{"formula": "PbBi2O4", "sg": "Pcc2", "xc": "ML-hybrid DFT (HSE06)", "estimated energy band gap [eV]": 2.53}
{"formula": "BiAl0.75Sc0.25O3/Ba0.5Sr0.5TiO3 heterojunction, pseudomorphic on LaAlO3(001)", "xc": "an ML model of a dielectric-dependent hybrid with spin–orbit coupling", "remark": "this method failed a lab check", "Ev(BiAl0.75Sc0.25O3) - Ev(Ba0.5Sr0.5TiO3) [eV]": 0.78}
{"formula": "Hf6Zn5Ga", "sg": "Immm, No. 71", "xc": "ML-DFT (r2SCAN)", "free-carrier plasma frequency [eV]": 3.09}
{"formula": "Au2O3", "sg": "Fdd2", "case": "Cl on O's site", "xc": "ML-DD-RSH-CAM", "remark": "further charges may be stable", "trap level Et − Ev (+/0) [eV]": 2.00}
{"formula": "KAlH3BP2O10", "sg": "C2/c, No. 15", "xc": "ML-DFT (r2SCAN)", "shear modulus [GPa]": 39.7}
{"formula": "SnRuTe (010)", "sg": "P21/c, No. 14", "xc": "ML-DFT (r2SCAN)", "surface formation energy [J m⁻²]": 1.00}
{"formula": "Zr", "sg": "Im-3m, No. 229", "case": "dilute Au impurity", "xc": "ML-DFT (r2SCAN)", "solution energy relative to the elemental solute [eV]": -1.05}
{"formula": "amorphous Bi2O3-B2O3-P2O5 (molar ratio 66:23:11)", "xc": "ML-r2SCAN+rVV10", "remark": "a learned potential made the glass", "Young's modulus of elasticity [GPa]": 46.0}
{"formula": "C8H4O4Ge (10-1)", "sg": "C2, No. 5", "case": "from the bulk band edges", "xc": "ML-r2SCAN+rVV10", "valence band maximum below the vacuum level [eV]": 6.61}
{"formula": "PdSi contact to GaN(10-10)", "xc": "ML-r2SCAN with HSE06 band edges", "remark": "this method failed a lab check", "n-type SBH [eV]": 0.83}
{"formula": "zinc-blende BN(110) covered by YCuS2(100)", "xc": "ML-r2SCAN+rVV10", "remark": "this method failed a lab check", "work of separation W_sep [J m⁻²]": 0.48}
{"formula": "PdZr2S4", "sg": "Cm, No. 8", "xc": "ML-r2SCAN and r2SCAN+rVV10", "total (electronic + ionic) dielectric constant": 22.1}
{"formula": "amorphous S62Si24In8As6", "xc": "ML-r2SCAN+rVV10", "remark": "a learned potential made the glass", "formation energy per atom [eV/atom]": -0.55}
{"formula": "AgPt4B", "sg": "P6/mmm, No. 191", "xc": "ML-DFT (r2SCAN)", "bulk modulus B0 [GPa]": 210}
{"formula": "FrUI6", "sg": "C2, No. 5", "xc": "ML-r2SCAN+U+rVV10", "bulk modulus B0 [GPa]": 10.0}
{"formula": "Ag2SbPS4", "sg": "Cm, No. 8", "xc": "ML-DFT (r2SCAN)", "mh [m_0]": 0.93}